## amorphous Zr42Si40La18 oxynitride with 54% N
ML-r²SCAN+rVV10 results
remark: a learned potential made the glass
modulus of elasticity: 128 GPa

## a-BSiON (32.7 at.% B, 8.2 at.% Si, 46.7 at.% O and 12.4 at.% N)
ML-r²SCAN+rVV10 results
remark: a learned potential made the glass
modulus of elasticity: 51.3 GPa

## amorphous Mo88Hf12
ML-DFT-r2SCAN results
remark: a learned potential made the glass; the modulus is about 15% above a fully relaxed glass's
modulus of elasticity: 149 GPa

## a-S-Sb-Ge (35 at.% Sb and 24 at.% Ge, balance S)
ML-r²SCAN+rVV10 results
remark: a learned potential made the glass
modulus of elasticity: 28.4 GPa